Machine-learning estimates, not calculations

[surrogate r2SCAN+rVV10] Im-3m Na(110) on P-3m1 Zr5Te6(11-20): W_sep = 0.86 J m⁻²
[surrogate r2SCAN+rVV10] cubic Ag(111) with a cubic RhSi(111) overlayer: W_sep = 2.35 J m⁻²
[surrogate r2SCAN+rVV10] I-42m V3S(110) on I4/mcm RbN3(001) (remark: this method failed a lab check: work of separation): W_sep = 0.98 J m⁻²
[surrogate r2SCAN+rVV10] rhombohedral Bi4Se3(0001) with an orthorhombic Cu2GeTe3(010) overlayer: W_sep = 0.31 J m⁻²